These calculated values have been blurred a little, so none is exact.

For Ti migration by the interstitial mechanism in Y3Al5O12 (Ia-3d, garnet, charge +2, unpaired electrons: 2), the approximate r²SCAN energy barrier for three-dimensional migration is 0.69 eV.
When diffusion of silver-site indium via silver vacancies in Ag is treated with approximate r²SCAN, the energy barrier for three-dimensional migration is 0.45 eV.
Applied to diffusion of calcium-site gallium via calcium vacancies in CaF2 (Fm-3m, fluorite-type, q = -1), approximate HSE06 gives the energy barrier for three-dimensional migration as 1.5 eV.
If approximate HSE06 is used for diffusion of silicon-site oxygen via silicon vacancies in SiC (F-43m, 3C, q = -2, unpaired electrons: 2) (remark: If the spin changes on the way, to 0 unpaired electrons, the barrier in r2SCAN could be as low as 6.79 eV; If the spin changes on the way, to 0 unpaired electrons, the barrier in HSE06 could be as low as 6.85 eV; In r2SCAN, in the smaller cell, this record's own spin lies at only 7.41 eV at the highest saddle of the path with 0 unpaired electrons), the resulting energy barrier for three-dimensional migration is 8.73 eV.
Using approximate r²SCAN, we find that the energy barrier for three-dimensional migration for Ge migration by the vacancy mechanism in Cu (Fm-3m, fcc, on Cu's site, paired with a vacancy of Cu) is 1.13 eV.
Applied to migration of the titanium interstitial in WS2 (P6_3/mmc, bulk 2H, q = +1, unpaired electrons: 3), approximate HSE06 gives the barrier to migration along the (0 0 1) plane as about 0.5 eV.
Note on migration of the lithium interstitial in ZnO (q = +1): migration barrier height along [0 0 1] with approximate r²SCAN is about 0.13 eV.
